Wherever a method is named below, the value is a machine-learned estimate of what it would give, not a calculation or measurement. Some random noise has been added.

If ML-estimated HSE06 hybrid DFT is used for a vacant site bordered by four Zn in substitutional positions in Si after capturing the Cl_i defect, the resulting interstitial trapping energy (energy before capture minus energy after, neutral charge states throughout) is about 5.3 eV.
Estimated stepwise interstitial binding energy for a single Hf interstitial trapped by a cluster of two B substituted next to a vacancy in diamond-cubic Ge (Fd-3m) (remark: all defects neutral) (ML-estimated HSE06 hybrid DFT): 4.69 eV.
The ML-estimated HSE06 hybrid DFT data give the association energy (positive = bound) for neutral defects for the (Zrᵢ–Auᵢ) defect complex in zinc-blende Si₀.₅Ge₀.₅ (long-range-ordered alloy) as 2.0 eV.
What does ML-estimated HSE06 hybrid DFT give for the interstitial trapping energy of an interstitial Ru atom attached to a complex of one vacancy and two Sn on adjoining lattice sites in diamond cubic Si (Fd-3m) (remark: all defects neutral)? about 2.4 eV.
In the ML-estimated HSE06 hybrid DFT description of Cd on Si's site next to vanadium on Si's site in diamond cubic Si (Fd-3m), the binding energy (neutral pair from neutral constituents, positive if bound) is about 1.1 eV.
The entry for Na on Si's site next to interstitial Mn in diamond cubic Si (Fd-3m) records the ML-estimated HSE06 hybrid DFT Eb (> 0 is attractive) for neutral defects as about 2.6 eV.
For Ba on Si's site next to Ga on Si's site in diamond cubic Si (Fd-3m), the E_bind for neutral pair from neutral constituents (positive means attraction) expected from ML-estimated HSE06 hybrid DFT is 0.7 eV.
